{"compound": "Au4Ca3Zn7", "space_group": "C2/m, monoclinic", "method": "ML-r2SCAN", "bulk modulus −V(∂P/∂V) [GPa]": 75}
{"compound": "Cd2Cu5Na4Sb3Zn", "space_group": "P-62m, hexagonal", "method": "ML-r2SCAN", "density of states at the Fermi level with spin-orbit coupling [per eV per atom]": 0.214}